Machine-learning estimates, not calculations

When Be at a site normally held by Hf adjacent to the Nb-on-Hf substitution in monoclinic HfO2 (space group P21/c) is calculated with ML-estimated HSE06, the binding energy (positive if they attract) (Be_Hf(-2) + Nb_Hf(+1) → Be_Hf–Nb_Hf(-1)) is 0.78 eV.

We ran estimated HSE06 on the 1NN complex of one Mo atom in place of a host Ga atom with Ba at a site normally held by Ga in wurtzite GaN and found that its binding energy of the pair in charge state -1 is 0.24 eV.

We ran estimated HSE06 on indium at a zirconium site next to potassium substituting for zirconium in monoclinic ZrO2 and found that its pair binding energy (In_Zr(-1) + K_Zr(-3) → In_Zr–K_Zr(-4)) is -0.31 eV.

We ran surrogate HSE06 on Be replacing a Zr atom next to a Ta atom occupying a Zr site in HfZrO4 (space group Pc) (an ordered alloy) (remark: shallow levels aren't counted) and found that its +1/0 charge-state transition energy above the VBM is 1.13 eV.

When a complex of Cu at a Si site and Ti replacing a Hf atom in hafnon (HfSiO4) is calculated with ML-predicted HSE06, the charge-conserving binding energy for Cu_Si(-3) + Ti_Hf(0) → Cu_Si–Ti_Hf(-3) is 0.61 eV.

We ran surrogate HSE06 on a nearest-neighbor pair of a silicon atom at an interstitial site and fluorine substituting for carbon in 4H-SiC and found that its binding energy of the complex formed via F_C(+1) + Si_i(+1) → F_C–Si_i(+2) is 2.5 eV.

When the nearest-neighbour configuration of substitutional Zr on the Sr site and the F_O substitutional defect in tetragonal SrTiO3 is calculated with ML-predicted HSE06 (remark: shallow levels aren't counted), the transition level above valence band (+2/+1) is 3.3 eV.

When substitutional Te on the O sublattice next to a Ga_i interstitial in β-Ga2O3 is calculated with surrogate HSE06 (remark: shallow levels aren't counted), the +5/+3 level relative to the VBM is 0.85 eV.

When In at a site normally held by Mg and Al occupying one Mg site side by side in B1 MgO is calculated with ML-HSE06, the binding energy (positive if they attract) (between neutral defects) is 0.43 eV.

We ran surrogate HSE06 on titanium substituting for germanium beside aluminum replacing a germanium atom in germanium and found that its binding energy associated with Al_Ge(-1) + Ti_Ge(0) → Al_Ge–Ti_Ge(-1) is -0.1 eV.

We ran ML-estimated HSE06 on the Na_Al-Y_Al complex in wurtzite AlN (remark: shallow levels aren't counted) and found that its ε(+2/+1) − E_V is 0.07 eV.

When the S-on-N substitution with a single Na interstitial as its nearest neighbour in cubic BN is calculated with ML-predicted HSE06, the binding energy (positive if they attract) (S_N(+1) + Na_i(0) → S_N–Na_i(+1)) is 0.26 eV.

When a vacancy of Mo next to interstitial vanadium (V, which isn't a vacancy) in 2H-MoS2 (space group P63/mmc) is calculated with ML-predicted HSE06 hybrid DFT (remark: shallow levels aren't counted), the transition level above valence band (+1/0) is 0.06 eV.

We ran ML-HSE06 on Sr at a site normally held by B immediately neighbouring the Ca-on-B substitution in zinc-blende BAs and found that its complex binding energy for total charge 0 is 1 eV.

When Ni_i(+2) in zinc-blende AlAs is calculated with estimated HSE06, the kinetic barrier to long-range diffusion is 0.81 eV.

We ran surrogate HSE06 on substitutional C on the O site and the Cr interstitial on neighbouring sites in bixbyite In2O3 and found that its association energy for C_O(+2) + Cr_i(0) + 2 e⁻ → C_O–Cr_i(0) is 1.73 eV.

When a nearest-neighbor pair of Sr on the Zn site and a Be atom occupying a Zn site in wurtzite ZnO is calculated with ML-HSE06 (remark: shallow levels aren't counted), the position of the +1/0 level above the VBM is 0.29 eV.

When a nearest-neighbor pair of Nb replacing an Y atom and a N_O substitution in cubic Y2O3 (space group Ia-3) is calculated with ML-HSE06, the binding energy (positive if they attract) (N_O(-1) + Nb_Y(+1) → N_O–Nb_Y(0)) is 1 eV.

When the N_O-N_i pair in α-quartz SiO2 is calculated with ML-predicted HSE06, the energy released by the reaction N_O(0) + N_i(+1) → N_O–N_i(+1) is 2.79 eV.

We ran ML-predicted HSE06 on substitutional Cl on the O sublattice next to a H_i interstitial in fluorite CeO2 and found that its reaction energy gain for Cl_O(+3) + H_i(+1) → Cl_O–H_i(+4) is -0.11 eV.

We ran ML-estimated r2SCAN on Pd atom at an interstitial site with charge +1 in GeO2 (space group P3121) (α-quartz) and found that its diffusion barrier is 0.43 eV.

When the +1 state of Br_int in WS2 (space group P63/mmc) (bulk 2H) is calculated with ML-predicted r2SCAN, the migration barrier is 1.23 eV.

When migration of interstitial Mn in LaAlO3 (space group R-3c) (rhombohedral, charge 0) is calculated with ML-r2SCAN, the rate-limiting migration barrier is 1.25 eV.

When C on Ti moving with a neighbouring V_Ti in Ti (hcp) is calculated with ML-predicted r2SCAN, the migration enthalpy is 1.44 eV.